ML-r²SCAN+rVV10 predicts that Ti4VS8 (space group R-3m) has a bare plasma frequency ωpl of 2.2 eV.
ML-r2SCAN meta-GGA predicts that Ga₉CaSi₃ (space group C2/m) has a bare plasma frequency ωpl of 6.0 eV.
ML-r2SCAN meta-GGA predicts that Bi₂Hf₄C (space group Ibam) has a bare plasma frequency ωpl of 2.5 eV.
ML-r2SCAN meta-GGA gives Ac₂NF (space group R3̄m) a bare plasma frequency ωpl of 4.1 eV.
ML-r2SCAN meta-GGA predicts that Ti₃₄Ba₇C₂N₂₉ (space group P4̄2m) has a ħω_p (r²SCAN) of 2.3 eV.
ML-r2SCAN meta-GGA gives Rh₂NiPt₃ (space group Cmmm) a bare plasma frequency ωpl of 5.9 eV.
ML-r2SCAN meta-GGA predicts that AuPt₄La₂Ge₃ (space group P4̄m2) has a bare plasma frequency ωpl of 4.2 eV.
ML-r2SCAN meta-GGA predicts that Sc₃SrAs₃ (space group R3̄c) has a bare plasma frequency ωpl of 1.7 eV.